Rough figures, taken from calculations and perturbed at random

| formula | case | theory | transition level above valence band (+1/-1) [eV] |
|---|---|---|---|
| monoclinic HfO2 | In on Hf's site next to a vacancy of O | approximate HSE06 | 3.84 |